Calculated results with some random noise added

HfO2 (Pca2_1), F_O-V_Hf pair
functional: approximate DFT-HSE06
remark: F_O–v_Hf(+1) can rearrange into a lower defect; the host may rearrange around F_O–v_Hf(+1); the host may rearrange around F_O–v_Hf(0); F_O–v_Hf can rearrange into a lower defect
E_CBM - E(0/+): 4.85 eV